Approximate values from a learned model for possibly hypothetical materials (not calculations).

[ML-r²SCAN] AgAlTi2O6 in Immm, (105) facet: predicted gap at face = 1.95 eV
[ML-r2SCAN+U] Ni2ZrO4 in Fd-3m, (110) surface: predicted gap at face = 1.93 eV
[ML-r2SCAN+U] sodium chromium pyrophosphate in P21, (100) facet: predicted gap at face = 1.93 eV
[ML-r²SCAN] BaNb2O3(NO4)2 in R-3c, (10-14) facet: predicted gap at face = 2.45 eV